Approximate values from a learned model.

Mg2HgCd2Se5 (P2/m, No. 10) by ML-r²SCANh => static k value 10.8
Ba3MnO5 (P21/c, No. 14) by ML-r²SCAN+U => hole eff. mass 13.0 m_0
CaTiTeO6 (P312), temperature: 300 by ML-DFT (r2SCAN) => lattice contribution to the thermal conductivity at 300 K (directional average, single isotope per element, r2SCAN + BTE) 7.2 W/m-K
Ge1−xSnx (x = 0.09375)/AlxGa1−xAs (x = 0.5625) heterojunction (substrate: Ge(110)) by ML-HSE06 + spin-orbit coupling (remark: this method failed a lab check) => conduction band offset (second layer relative to the first layer) 0.41 eV
Zr14H14N2O5 (P-1, No. 2) by ML-r²SCAN+rVV10 => formation energy per atom -1.40 eV per atom
CaMg3In4 (P4/mmm, No. 123) by ML-DFT (r2SCAN) => formation energy per atom -0.27 eV per atom
ordered GaAs0.5P0.5 (I-42d, No. 122), interstitial Ne atom by an ML model of the study of a defect (r²SCAN, against HSE06's band edges) (remark: further charges may be stable) => defect formation energy at mid-gap under the most favorable growth conditions 2.43 eV
SrB2O4 (Pccn, No. 56), N substitutional on O by ML-hybrid DFT (HSE06) (remark: further charges may be stable) => (0/1-) level relative to the valence band maximum 2.91 eV